Predictions of a model fitted to DFT for real and hypothetical materials (not simulated directly):

crystal  space group  system  theory  result
orthorhombic In₃Pd₂Mg₈ (1 3 1)  Cmmm, orthorhombic  -  ML-RPBE  adsorption energy of OH by RPBE -1.5 eV
triclinic Pt₂Ir₆B₈Ge₃ (0 0 1)  P1̄, triclinic  -  an ML model of the study of adsorption in HSE06+D4 (starting from r2SCAN's structures)  adsorption energy of S by HSE06+D4 -0.8 eV
orthorhombic ScYSe₃ (0 1 0)  Pna2₁, orthorhombic  -  ML-DFT-r2SCAN  adsorption energy of F by r2SCAN -1.1 eV
tetragonal SnCa₂S₄ (1 1 0)  I4̄2m, tetragonal  -  ML-RPBE  adsorption energy of O by RPBE 1.2 eV
ZrNiBeB  Cmcm  (041) surface  ML-RPBE  adsorption energy of N by RPBE -1.7 eV
orthorhombic barium carbide (1 1 0)  Cmce, orthorhombic  -  ML-RPBE  adsorption energy of S by RPBE -1.0 eV
monoclinic TiHf₂N₂ (0 1 0)  C2/m, monoclinic  -  an ML model of the study of adsorption in HSE06 (starting from r2SCAN+rVV10's structures)  adsorption energy of CO by HSE06 -3.3 eV
SiGe  Pnma  (100) surface  ML-RPBE  adsorption energy of N by RPBE 0.2 eV